{"compound": "TaSeB", "space_group": "Pnma", "method": "ML-DFT-r2SCAN", "formation energy with spin-orbit coupling [eV/atom]": -0.69}
{"compound": "CGe", "space_group": "Cmcm", "method": "ML-DFT-r2SCAN", "resistivity times mean free path [×10⁻¹⁶ Ω m²]": 45.2}
{"compound": "trigonal Zn4Ga2Ni3", "space_group": "P3m1", "method": "ML-DFT-r2SCAN", "density [g/cm³]": 8.12}
{"compound": "hexagonal ordered Ba0.5Ca0.5Cu2V", "space_group": "P-6m2", "method": "ML-DFT-r2SCAN", "elastic constant (C33) [GPa]": 88}
{"compound": "monoclinic Lu2NbNiGe10", "space_group": "Cm", "method": "ML-DFT-r2SCAN", "rms Fermi velocity [×10⁵ m/s]": 4.66}
{"compound": "PdYAu", "space_group": "C2/m", "method": "ML-DFT-r2SCAN", "mean interband ε2 from 800 to 2500 nm": 26.0}
{"compound": "tetragonal Hf2TaRu", "space_group": "P4/mmm", "method": "ML-DFT-r2SCAN", "cohesive energy [eV/atom]": 7.16}
{"compound": "CsCoF3", "space_group": "Pm-3m", "method": "ML-r2SCAN+U and HSE06", "ionic permittivity": 4.30}
{"compound": "orthorhombic Ti2SiTe6", "space_group": "Ibam", "method": "ML-r2SCAN+rVV10", "net moment [μB per atom]": 0.000}
{"compound": "hexagonal Mg3NiPd3Ge2", "space_group": "P-62m", "method": "ML-DFT-r2SCAN", "highest plasma frequency [eV]": 5.63}
{"compound": "trigonal Nb3CoSi2Te3Se", "space_group": "P3m1", "method": "ML-DFT-r2SCAN", "elastic constant (C13) [GPa]": 17}
{"compound": "orthorhombic antimony sulfochloride", "space_group": "Pnma", "method": "ML-DFT-HSE06", "electronic polarisability [Å³ per formula unit]": 11.1}
{"compound": "tetragonal GaCuO4", "space_group": "I4_1md", "method": "ML-r2SCAN+U", "universal anisotropy index": 1.62}
{"compound": "orthorhombic Mn4SbGe3", "space_group": "Pmm2", "method": "ML-DFT-r2SCAN", "unscreened plasma energy of free electrons [eV]": 4.04}
{"compound": "triclinic C16H15NO4S", "space_group": "P-1", "method": "ML-r2SCAN+rVV10", "Young's modulus [GPa]": 14.8}
{"compound": "orthorhombic Sr3Au4In4", "space_group": "Immm", "method": "ML-DFT-r2SCAN", "plasmonic quality −ε1/ε2 at 633 nm": 0.39}